| compound | symmetry | system | method | remark | result |
|---|---|---|---|---|---|
| CuBa3O4 | Pm-3m | (210) surface | ML-DFT-r2SCAN | - | surface formation energy 0.68 J m-2 |
| CsPt4Ge4 | No. 87 | (110) face | ML-DFT-r2SCAN | - | electron work function 2.35 eV |
| CaMn(CO3)2 | R-3 | (11-20) surface | ML-DFT-r2SCAN | - | ionisation energy 5.40 eV |
| Sc4RhIn2Zn | No. 166 | - | ML-DFT-r2SCAN | - | formation energy per atom -0.60 eV/atom |
| La6MnNbGa4O18 | I-42m | - | ML-r2SCAN+U | - | shear modulus 71 GPa |
| F-43m AlP(110) on Pbca HfO2(010) | - | - | ML-r2SCAN+rVV10 with HSE06 band edges | - | valence band offset ΔE_v (positive if lower in HfO2) 3.26 eV |
| Ba2Bi2O7 | No. 74 | H interstitial | ML-DD-RSH-CAM | further charges may be stable | (0/+) CTL above the VBM 2.28 eV |
| CuB3InS5 | No. 20 | (101) face | an ML model of the study of adsorption in HSE06 (starting from r2SCAN's structures) | - | ΔE_O* (HSE06) 0.59 eV |